A machine-learned model estimated all of the following values to approximate the stated functional; they are not calculations or measurements. Some random noise has been added.

Note that the surrogate r²SCAN interface segregation energy (referenced to the dopant inside the semiconductor, negative if the best interface site attracts it) for Al on the Si sublattice located at the Si(001)/TaGe2 boundary (remark: an idealized interface) is -1.6 eV.
Our surrogate r²SCAN estimate of the relaxed work of separation (cost per unit area of detaching the film, with the impurity on the more favourable face) for the NiAl(110)/WSi-ended W5Si3-type W5Si3(110) interface after the addition of 3.0 atoms of Cr per square nanometre (remark: not checked against measurements) is 2.7 J m⁻².
Our surrogate r²SCAN estimate of the segregation energy (negative when the best interface site is more stable than a site inside the semiconductor) for the Se_Ge substitutional defect in the interfacial region of Ni3Sn4/Ge(110) (remark: an idealized interface) is -2.00 eV.
For the binding energy Eb (neutral defects, energy released on pairing) for a H–Ca defect pair (H(i)–Ca(W)) in 2H-tungsten diselenide, the surrogate HSE06 value is about 1.12 eV.
This section concerns the Cu(111)/B-ended CuAl2-type Mo2B(001) stack with a sheet density of 1.2e15 S atoms per cm² between the layers (remark: this method has passed no lab check, and failed one on pairs that react), whose work of adhesion (energy per area to part the interface into relaxed surfaces, leaving the impurity where the energy is lower) in surrogate r2SCAN+rVV10 is 1.62 J m⁻².
Result for the K(110)/TiAl-ended antiperovskite-type Ti3AlC(001) interface with a sheet density of 2.9e14 C atoms per cm² (remark: not checked against measurements), surrogate r²SCAN level, work of separation: 0.6 J m⁻².
If you need the work of separation (relaxed, with the impurity staying on whichever surface gives the lower energy) for the Zr(0001)/FeB-type TiSi(110) junction incorporating 4.7 Zr atoms per square nanometre (remark: not checked against measurements), surrogate r²SCAN gives 3.2 J m⁻².
Note that the surrogate HSE06 complex binding energy (neutral pair from neutral constituents, positive if bound) for vanadium on Si's site next to interstitial Ni in diamond cubic Si (Fd-3m) is about 2.1 eV.
Entry for the TiN(001)/Ta-ended 211 MAX-type Ta2AlC(0001) boundary decorated with 2/3 ML of Si (remark: this method has passed no lab check, and failed one on pairs that react): surrogate r2SCAN+rVV10 relaxed separation work (lower of the values for leaving the impurity on the film or on the substrate) = 1.45 J m⁻².
The binding energy (positive if they attract) (between neutral defects) obtained with surrogate HSE06 for a pair made of substitutional Bi and Hf in an interstitial position in diamond-cubic Ge (Fd-3m, cubic) is about 0.2 eV.
This section concerns C on the Si sublattice at the interface of Si3Ge(001) with an overlayer of a-Ga2O3 (remark: an idealized interface; a learned potential made the glass), whose interfacial dopant segregation energy in surrogate r²SCAN is about -1.1 eV.
Based on surrogate HSE06, the defect-defect binding energy for a complex of Br substituting for S and a single Cr atom replacing Mo at nearest-neighbour separation in single-layer MoS2 (remark: all defects neutral) is estimated at 1.5 eV.
The table lists the surrogate HSE06 complex binding energy (neutral pair from neutral constituents, > 0 is attractive) for the Pd(Si)–Ba(Ge) pair in zinc-blende Si0.5Ge0.5 (F-43m, alloy in an ordered configuration) as 2.3 eV.
The short answer is that the surrogate r²SCAN bulk-to-interface transfer energy (dopant energy at the best interface site minus that in the semiconductor) for the Sb_Ge substitutional defect at the interface between a-Al2Si2O7 and Ge(001) (remark: an idealized interface; a learned potential made the glass) is about -1.3 eV.
The surrogate r²SCAN prediction for the relaxed work of separation (cost per unit area of detaching the film, with the impurity on the more favourable face) of the interface between Bi(0001) and Mo-ended rhombohedral MoB2-type MoB2(0001) containing 11.2 atoms/nm² of F (remark: not checked against measurements) is 0.1 J m⁻².
Next is the Ag(001)-on-Ta-ended 211 MAX-type Ta2AlC(0001) interface carrying 5.1e14 N atoms per square centimetre (remark: this method has passed no lab check, and failed one on pairs that react), where surrogate r2SCAN+rVV10 puts the work of separation (relaxed separated slabs minus the joined interface, per unit area, with the impurity on its preferred side) at 1.9 J m⁻².
Next is Ge on Si's site next to Na on Si's site in diamond cubic Si (Fd-3m), where surrogate HSE06 puts the binding energy (positive if they attract) (between neutral defects) at about 0.5 eV.
Next is Ir(111) bonded to rhombohedral MoB2-type MoB2(01-12) with 1/3 ML of N in between (remark: this method has passed no lab check, and failed one on pairs that react), where surrogate r2SCAN+rVV10 puts the relaxed film-substrate work of separation at about 2.69 J m⁻².
